InGa8CuAg2Pd (space group Fm-3m), In–Pd antisite pair, charge: 0 / ML-r2SCAN meta-GGA / swap energy ΔE_swap for two nearby atoms: 1.12 eV
diphosphorus trisulfide (P2S3) (space group P21/c), P–S antisite pair, charge: 0 / ML-r2SCAN+rVV10 / swap energy ΔE_swap for two nearby atoms: 2.53 eV
Mg4AuSn (space group Pnma), Au–Sn antisite pair, charge: 0 / ML-r2SCAN meta-GGA / swap energy ΔE_swap for two nearby atoms: 0.37 eV
Ta3S4 (space group P63/m), Ta and S on each other's sites, charge: 0 / ML-r2SCAN meta-GGA / swap energy ΔE_swap for two nearby atoms: 7.94 eV